These calculated values have been blurred a little, so none is exact

## wurtzite GaN in P6$_{3}$mc, pair made of a germanium-for-gallium substitution and a calcium-for-gallium substitution
approximate hybrid DFT (HSE06) results
binding energy of the complex (Ca$_{\mathrm{Ga}}^{1-}$ + Ge$_{\mathrm{Ga}}^{1+}$ ⇌ (Ca$_{\mathrm{Ga}}$–Ge$_{\mathrm{Ga}}$)$^{0}$, energy released on pairing): 0.41 eV

## α-quartz SiO$_{2}$ in P3$_{2}$21, pair made of a silicon vacancy defect and a carbon-for-silicon substitution
approximate hybrid DFT (HSE06) results
remark: C_Si–v_Si(-4) may not be converged; C_Si–v_Si can rearrange into a lower defect; some electrons of C_Si(-2) may be the host's own; the host may rearrange around C_Si(-2); v_Si(-4) may not be converged
binding energy of the complex (Fermi level at the conduction band minimum, energy released on pairing): 0.69 eV